Estimates, from a fitted model

Columns: ML-estimated lattice parameter [Å]; ML-estimated thermal conductivity [W m⁻¹ K⁻¹]
Ce0.85Sm0.15Cu2.2Ge2 [No. 139] 4.390, 14
TiZnGa [No. 194] 4.112, 17
SrSiAg2O4 [No. 121] 5.971, 1.5
Mg2SiNi [P4/mmm] 4.349, 37
IrAu2Zn [No. 225] 5.578, 56
LiSn2As3O12 [R-3] 8.50, 5.1
NaFe4Li18SClO16 [No. 147] 7.99, 2.6
SmMn4In [No. 216] 7.06, 4.1
Ca0.1Fe0.9O [No. 225] 5.710, 3.4
Ti5.024Al0.536B0.1952Si2.2448 [P63/mcm] 7.79, 11
Cs3SiO3F [R-3c] 10.54, 0.63
MgHf2SrN4 [No. 99] 3.439, 5.0
RuSe [No. 225] 5.018, 11
Ba3Ca5In2S11 [No. 216] 9.12, 1.3
LiAl(SN)4 [No. 215] 7.94, 3.7
MgCoW3O8 [No. 186] 5.197, 5.2
Cs2LaAgCl6 [No. 225] 11.62, 0.41
Si4Ir2O [No. 227] 9.93, 7.7
Li0.1In0.8Si2Ni0.08N0.02 [No. 191] 6.64, 17
SrGeSc [No. 139] 4.444, 2.8
NaCaCoF6 [No. 163] 5.649, 2.5
InClO [No. 129] 3.904, 5.8
C4Cs2CuH2N4O [P61] 10.33, 1.3
CuTi1.72Co0.28S4 [No. 227] 10.53, 1.3
Tl0.4928In0.2112Pd2.036Au1.26 [No. 221] 4.298, 53
Cr3GeO [I4/mcm] 5.684, 5.2
DyFe2Pt1.7Ir0.3 [No. 139] 4.971, 10
Eu7Ni4Sn13 [No. 83] 9.08, 8
Pt3Al4Se2 [No. 157] 7.11, 9
Cl4Cs2I2Ti [Fm-3m] 10.01, 0.48
Ba5Y8Cd4Te21 [No. 87] 10.81, 0.75
Ti0.7Sn0.3S2 [No. 136] 4.344, 2.7